Estimated by a model fitted to DFT

| compound | symmetry | system | theory | result |
|---|---|---|---|---|
| cubic GaSb | - | Be on Ga's site next to Cl on Sb's site | surrogate HSE06 | binding energy at E_F = the valence band's top 0.66 eV |
| wurtzite GaN | P63mc | C atom occupying a Ga site paired with interstitial Ni | ML-estimated HSE06 | binding energy in the neutral charge state 1.54 eV |
| diamond-cubic Ge | - | complex of substitutional Sb on the Ge sublattice and Se substituting for Ge | ML-estimated HSE06 | binding energy evaluated at mid-gap -0.41 eV |
| β-Si3N4 | - | antimony at a silicon site next to zirconium replacing a silicon atom | surrogate HSE06 | binding energy associated with Sb_Si(+1) + Zr_Si(0) → Sb_Si–Zr_Si(+1) 0.06 eV |